Machine-learning estimates (not first-principles results)

We ran ML-r²SCAN on Hf5Ga3 on InAs(001) and found that its interface energy is -0.21 J/m².
We ran ML-r²SCAN on ScNi on ZnS(110) and found that its interface energy is -1.17 J/m².
We ran ML-r²SCAN on a V3Pd/BAs(110) Schottky junction and found that its interface energy is 0.88 J/m².
When Ir on ZnO(000-1) is calculated with ML-r²SCAN, the interface energy is 2.44 J/m².
When Ca2In on AlGaAs2(001) is calculated with ML-r²SCAN, the interface energy is -1.03 J/m².
When a PtTe/Ga2AsSb(001) Schottky junction is calculated with ML-r²SCAN, the interface energy is 0.40 J/m².
We ran ML-r²SCAN on a Ti2AlN/SiGe(001) Schottky junction and found that its interface energy is -0.20 J/m².
When Yb3Si5 on 3C-SiC(001) is calculated with ML-r²SCAN, the interface energy is 2.03 J/m².
We ran ML-r²SCAN on ZrSi on AlGaN2(000-1) and found that its interface energy is 0.64 J/m².
When a MgIn/InAlP2(110) Schottky junction is calculated with ML-r²SCAN, the interface energy is 0.25 J/m².
When a RhTe2/CdSe(10-10) Schottky junction is calculated with ML-r²SCAN, the interface energy is 0.63 J/m².
We ran ML-r²SCAN on a TiRh3/ZnTe(001) Schottky junction and found that its interface energy is 0.68 J/m².